formula, theory, remark, εs
"amorphous In2O3–La2O3–WO3 (53.8 mol% In2O3, 38.5 mol% La2O3, 7.7 mol% WO3)", ML-r2SCAN, a learned potential made the glass, 20.3